Learned estimates of DFT results (not calculations)

We ran ML-DFT (r2SCAN) on amorphous SiO2/HfO2 with a mixed-oxide dipole layer (50% Ba, 50% Gd) (remark: a learned potential made the glass; this method failed a lab check; the HfO2 is largely crystalline) and found that its V_t shift is -0.970 V.

We ran ML-DFT (r2SCAN) on amorphous SiO2/HfO2 with a mixed-oxide dipole layer (75% P, 25% Y) (remark: a learned potential made the glass; this method failed a lab check; the HfO2 is largely crystalline) and found that its V_t shift is -0.414 V.